# Estimates from a network trained on simulations for materials that may not exist (not first-principles results)

Q: What does ML-r2SCAN+rVV10 give for ZnIn$_{6}$HgTe$_{4}$F$_{5}$ (P3m1)?
A: The largest intraband plasma frequency is 2.7 eV.

Q: What does ML-r2SCAN+U give for La$_{2}$Mn$_{3}$V$_{8}$Co$_{3}$O$_{24}$ (Im$\bar{3}$)?
A: The Debye characteristic temperature from the first moment of the phonon spectrum is 680 K.

Task: estimate the ML-DFT (r2SCAN) result for BaAgIn$_{2}$B (I4mm).
Answer: Debye temp. 242 K

Q: What does ML-DFT (r2SCAN) give for the (010) surface of CaScO(BO$_{3}$) (Ccc2)?
A: The occupied surface-state level above the bulk VBM is 0.22 eV.